ScCrP2 (P63/mmc), (10-12)-oriented surface; ML-RPBE; Ead of H using RPBE: -0.53 eV
Pt5MgSi (P4/mmm), (001)-oriented surface; an ML model of the study of adsorption in HSE06 (starting from r2SCAN's structures); HSE06 adsorption energy of H: -0.64 eV
In2TiN (P63/mmc), (0001)-oriented surface; an ML model of the study of adsorption in HSE06 (starting from r2SCAN's structures); HSE06 adsorption energy of O: 0.59 eV
Mn3SiC (Cmcm), (130)-oriented surface; ML-r2SCAN; energy of hydrogen adsorption with the regularized-restored SCAN (r²SCAN) functional: -0.61 eV
Ti5Ni4Ir (I422), (100) surface; ML-BEEF-vdW, on RPBE's structures; OH adsorption energy (BEEF-vdW): -2.03 eV
ZnTa4S8 (F-43m), (100)-oriented surface; an ML model of the study of adsorption in HSE06 (starting from r2SCAN's structures); HSE06 adsorption energy of H: -0.07 eV
Sc3IrB (Cmcm), (010)-oriented surface; ML-RPBE; ΔE_CO* (RPBE): -2.36 eV
HoNiN2 (Amm2), (100)-oriented surface; an ML model of the study of adsorption in HSE06+D4 (starting from r2SCAN's structures); H adsorption energy (HSE06+D4): -1.22 eV
Pt6Cu2Pd (P42/mnm), (301)-oriented surface; ML-r2SCAN; energy of hydrogen adsorption with the regularized-restored SCAN (r²SCAN) functional: -0.66 eV
ordered ZrGe0.75Si0.25 (Pmm2), (112)-oriented surface; an ML model of the study of adsorption in HSE06 (starting from r2SCAN's structures); HSE06 adsorption energy of OH: -1.42 eV
NbAl12 (R-3), (4-3-11) surface; an ML model of the study of adsorption in HSE06+D4 (starting from r2SCAN's structures); adsorption energy E_ads of OH calculated using HSE06 with the D4 dispersion correction: -1.44 eV
PdCu5SnGe (Pm), (100)-oriented surface; ML-RPBE; Ead of H using RPBE: -0.06 eV